Properties predicted by machine learning for possibly hypothetical materials:

Formula	Space group	Theory	ωp,max [eV]
orthorhombic Cu2Mg3Zn	Cmmm, #65	ML-r2SCAN	8.04
trigonal CaLaPd2V2	P-3m1, #164	ML-r2SCAN	2.91
tetragonal Au2CaGaIn	P4/nmm, #129	ML-r2SCAN	6.03
monoclinic Ca8Hf2Si	C2/m, #12	ML-r2SCAN	1.92